Estimates, from a fitted model

Columns: ML-estimated band gap energy [electron-volts]; ML-estimated modulus of compression [GPa]; ML-estimated polycrystalline Young's modulus [gigapascals]
CsHoFeAg3Te5: 0.58 28 32.6
Co2.1Ni0.9O4: 1.4 200 155
KCu2Te0.9O0.1S6: 1.8 28 37.5
MgSe4SiSr: 3.2 39 51
Nd6TeRh2Se3O24: 2.6 120 122
Y2O2(CN2): 4.8 120 84
CuIn0.27Ga0.73S1.73B0.27: 1.8 70 85
LiGeIO6: 4.1 79 119
Gd0.6Sm0.4VO4: 3.6 120 121
Sr0.85Mg0.15ScNaSe3: 2.4 47 68
Ag2Ga2Te3Se [C2, No. 5]: 1.3 43 47.0
Lu2NiGeO6: 3.7 190 217
MnCsBr4 [P-42c, No. 112]: 2.6 10 11.9
Rb0.97Li0.03CoO2: 1.4 61 69
K0.4Na0.6YGeS4: 3.0 33 43.3
RbCu0.98Ni0.02CO3F: 3.0 44 60
La2TiCuS6 [P21/c, No. 14]: 0.70 75 87
ZnCr2SiO6: 3.2 190 226
Zr0.83Ge0.17Se3 [P21/m, No. 11]: 1.1 37 48.3
HgRh2Se4 [Fd-3m, No. 227]: 0.70 90 71
Y3Dy3CuN2O15: 2.7 130 136
ZnHgS2: 1.7 65 64
CsTmZn0.5Hg0.5Se3: 2.4 29 42.3
Cs8SiSe6: 2.7 15 15.6